Surrogate-model predictions (not calculations).

the monoclinic Gd3BiO3(20-1)/cubic TiNiSn(100) heterojunction was studied in ML-r2SCAN+rVV10 with HSE06 band edges (remark: 4f levels left out), where its VBO (Gd3BiO3 − TiNiSn) equals 1.04 eV.
ScSnTe (space group #129) was studied in ML-HSE06, where its estimated band-gap energy equals 0.00 eV.
the interface between Cr(110) and YF3(111) was studied in ML-r2SCAN+rVV10 with HSE06 band edges, where its Schottky barrier to the conduction band equals 3.52 eV.
Fe vacancy hopping in Fe5GaGe2 (space group #13) (path: the easiest) was studied in ML-r2SCAN on a learned potential's paths, where its activation barrier for hopping equals 1.08 eV.